Approximate values from a learned model for known or invented materials.

* rhombohedral barium hexafluorogermanate (01-12) on top of cubic cadmium sulfide (100): ML-r2SCAN+rVV10 with HSE06 band edges band offset VBM(BaGeF6) − VBM(CdS) -4.57 eV
* cubic cesium fluoride (100) on top of rhombohedral bismuth telluride (0001): ML-r2SCAN+rVV10 with HSE06 band edges band offset VBM(CsF) − VBM(Bi2Te3) -1.88 eV